Surrogate-model predictions

| Crystal | Functional | Remark | Interfacial work of separation [J m-2] |
|---|---|---|---|
| trigonal CaZn2P2(0001)/fluorite-type HgF2(111) stack | ML-estimated r2SCAN+rVV10 | - | 1.4 |
| cubic BaTe(100)/cubic Ge(100) stack | ML-estimated r2SCAN+rVV10 | - | 0.6 |
| I-4 Ti3Ge(101) on Pbcn CaNb2O6(100) | ML-estimated r2SCAN+rVV10 | this method failed a lab check: work of separation | 1.4 |
| hexagonal CrSb(10-10)/cubic TiC(100) stack | ML-estimated r2SCAN+rVV10 | - | 1.9 |
| cubic Si(110)/cubic RbBr(110) stack | ML-estimated r2SCAN+rVV10 | - | 0.4 |
| bcc Mo(110)/orthorhombic Sr2Si(001) stack | ML-estimated r2SCAN+rVV10 | this method failed a lab check: work of separation | 2.1 |
| Immm V3B4(110) on R3m KBrO3(11-20) | ML-estimated r2SCAN+rVV10 | this method failed a lab check: work of separation | 3.5 |
| SiC(111)B (F-43m)/hexagonal GaS(0001) stack | ML-estimated r2SCAN+rVV10 | - | 0.5 |
| cubic ZrRh3(110)/cubic PrN(100) stack | ML-estimated r2SCAN+rVV10 | this method failed a lab check: work of separation | 2.7 |
| Fe2P-type Pd2Si(10−11)–Os(0001) interface | ML-estimated r2SCAN+rVV10 | this method has passed no lab check, and failed one on pairs that react | 3.6 |
| cubic TiN(100)/rhombohedral KYS2(10-14) stack | ML-estimated r2SCAN+rVV10 | this method failed a lab check: work of separation | 0.6 |
| P21/m HfSe3(001) on Pm-3m SrTiO3(110) | ML-estimated r2SCAN+rVV10 | - | 0.4 |
| pseudobrookite-type Ta3N5(011)–Ti(0001) interface | ML-estimated r2SCAN+rVV10 | this method failed its lab check | 3.7 |
| cubic YPd3(100)/antifluorite Ir2P(110) stack | ML-estimated r2SCAN+rVV10 | - | 3.5 |
| C49 ZrSi2(021)/hexagonal Tb(10-11) stack | ML-estimated r2SCAN+rVV10 | - | 3 |
| monoclinic tungsten trioxide-type WO3(001)–Hf(0001) interface | ML-estimated r2SCAN+rVV10 | this method failed a lab check: a work of adhesion's change between two substrates | 3.2 |
| SnO2-terminated cubic perovskite-type BaSnO3(001)–TiAl(101) interface | ML-estimated r2SCAN+rVV10 | this method failed a lab check: a work of adhesion's change between two substrates | 3.1 |
| hexagonal Ru(10-10)/trigonal Sc2C(01-11) stack | ML-estimated r2SCAN+rVV10 | - | 3.8 |
| cubic La(100)/hexagonal GaN(10-10) stack | ML-estimated r2SCAN+rVV10 | this method failed a lab check: work of separation | 2.5 |
| rock-salt ErAs(100)/tetragonal GeO2(100) stack | ML-estimated r2SCAN+rVV10 | this method failed a lab check: work of separation | 0.9 |
| P42/mnm SnO2(110) on Cmce Ba5Sb4(100) | ML-estimated r2SCAN+rVV10 | - | 1.8 |
| R-3m As(0001) on Pnma GeS(100) | ML-estimated r2SCAN+rVV10 | this method failed a lab check: work of separation | 0.3 |
| 1T-PtTe2(0001)/cubic GaN(110) stack | ML-estimated r2SCAN+rVV10 | this method failed a lab check: work of separation | 0.5 |
| cubic TmAu(110)/C49 ZrSi2(010) stack | ML-estimated r2SCAN+rVV10 | - | 3 |